These calculated values have been blurred a little, so none is exact.

For the segregation energy relative to bulk silicon of the Ge/Si(111) heterojunction with Cl incorporated interstitially at the interface (2D concentration of 1.95×10¹⁴ atoms per cm²) (remark: another sort of site lies lower), approximate DFT-r2SCAN yields about -0.22 eV.
The E_b for In_{Zn}^{+1} + N_{O}^{0} -> (In_{Zn}-N_{O})^{+1} (energy cost of separating the pair) for the In_{Zn}–N_{O} complex in wurtzite ZnO (P63mc), according to approximate PBE0, is -0.05 eV.
The approximate PBE0 functional places the (+1/0) charge transition level above the VBM for the B_{N}–V_{N} complex in hexagonal BN at about 3.14 eV.
We consider an interfacial Se_Ge or Se_Si defect in the Ge/Si(001) heterostructure (2D concentration of 1.69×10¹⁴ atoms per cm²), for which the approximate DFT-HSE06 energy at the substitutional site in the third Si atomic layer relative to the main interface site is about 0.05 eV.
